Rough figures, taken from calculations and perturbed at random

Crystal & System & Functional & Remark & Binding energy (positive if they attract) (Ba_Hf(+1) + Lu_Hf(-1) → Ba_Hf–Lu_Hf(0)) [eV] \\
\hline
monoclinic HfO2 & Ba_Hf substitution paired with a Lu atom occupying a Hf site & approximate HSE06 & the host may rearrange around Ba_Hf–Lu_Hf(0); the host may rearrange around Ba_Hf(+1); a lower state of Ba_Hf(+1) may be missing & 0.41 \\